Machine-learning estimates for real and hypothetical materials (not first-principles results).

Fm-3m Mg2Ge(111) on R-3m NaTmS2(10-14) by ML-r²SCAN+rVV10 with HSE06 band edges (remark: 4f levels left out) → valence-band offset (Mg2Ge minus NaTmS2) 2.62 eV
SnRhCa [P4/nmm] by ML-DFT-r2SCAN → plasma energy ħω_p 3.48 eV
Al4Fe3CuAsO17 [P21], Cl on O's site, in the growth that favours it most by ML-r²SCAN with HSE06 band edges (remark: further charges may be stable) → defect formation enthalpy with the Fermi energy at midgap 2.35 eV
La4NbFe3O12 [C2/c], neutral O vacancy, O-rich by ML-DFT-r2SCAN → formation energy 4.96 eV
CuAg2Si2 [I4/mmm] by ML-PBEsol with spin–orbit coupling → bulk resistivity at room temperature 9.4 μΩ-cm
Rh6VAg5 [Immm] by ML-DFT-r2SCAN → plasma energy ħω_p 4.00 eV
La2NiZrO6 [P21/c] by ML-DFT-r2SCAN → hole effective mass m_h* 3.8 m_0
Mo(110)/Ni2B(112) interface by ML-r²SCAN+rVV10 (remark: this method failed a lab check) → interface separation energy 4.84 J/m2
Hf(0001) contact to single-layer ZrSe2 by ML-r²SCAN+rVV10 → work of adhesion W_adh for rigid separation 2.40 J/m2
MoPt2Si3 on β-Ga2O3(100) by ML-r²SCAN with HSE06 band edges (remark: this method failed a lab check) → n-SBH 0.40 eV
Pt2Ba5O9 [P321], oxygen-site nitrogen by ML-DFT-HSE06 (remark: further charges may be stable) → trap level E_t − E_v (0/1−) 1.66 eV
Pt3NiY4 [Pmm2] by ML-DFT-r2SCAN → plasma energy ħω_p 4.30 eV
TiTe2 contact to single-layer BiOBr by ML-r²SCAN+rVV10 → work of adhesion W_adh for rigid separation 0.22 J/m2
Cs8In6Si7O26 [P1], (320) surface by ML-DFT-r2SCAN → specific surface energy 0.53 J/m2
MoTa2ZrTl2O11 [C2/c] by ML-DFT-r2SCAN → estimated band gap E_g 1.84 eV
PtTe2 [Cmcm], (011) facet by an ML model of the study of adsorption in HSE06+D4 (starting from r²SCAN's structures) → E_ads of CH3 (HSE06+D4) 0.92 eV